Estimates for ideal, clean interfaces

Q: What does estimated r2SCAN+rVV10 give for the PdSb2(100)/PrH2(111) interface?
A: The work of separation W_sep is 1.3 J/m^2.

Q: What does estimated r2SCAN+rVV10 give for the TiAlN2(001) [rock salt (100)]/YPd3(111) interface?
A: The work of separation W_sep is 2.4 J/m^2.

Task: estimate the estimated r2SCAN+rVV10 result for the RuO2(100)/Cu2SiS3(010) interface (remark: this method failed a lab check: work of separation).
Answer: work of separation W_sep 1.1 J/m^2

Task: estimate the estimated r2SCAN+rVV10 result for P-3m1 Ta2C(01-11) on Fm-3m Au(100).
Answer: work of separation W_sep 3.3 J/m^2